These calculated values have been blurred a little, so none is exact

With approximate HSE06, we obtain for a complex of Li occupying one Ga site and one N atom in place of a host O atom at nearest-neighbour separation in beta-Ga2O3 an energy lowering upon pairing, Li_Ga(-2) + N_O(0) → Li_Ga–N_O(-2) of -0.3 eV.

With approximate HSE06, we obtain for Zr in place of one Al atom beside O at a N site in wurtzite AlN (P63mc) a binding energy (positive if they attract) (O_N(-1) + Zr_Al(-1) → O_N–Zr_Al(-2)) of 1.73 eV.